Estimates, from a fitted model

F11Fe2KSr2 is described by an ML-estimated isotropic shear modulus of 19 GPa. The ML-estimated modulus of rigidity of Gd2TaNbO8 lies near 65 gigapascals. The ML-estimated shear modulus of ZnSn2, for what it's worth, is 23 GPa.